Estimates for ideal, clean interfaces

Within estimated r2SCAN+rVV10, cubic NdZn(110) deposited on orthorhombic Ge2ON2(100) (remark: this method failed a lab check: work of separation) is found to have a work of separation W_sep of 3.08 J/m2. Within estimated r2SCAN+rVV10, cubic BaO(100) deposited on cubic Li2O(111) is found to have a work of separation W_sep of 0.65 J/m2.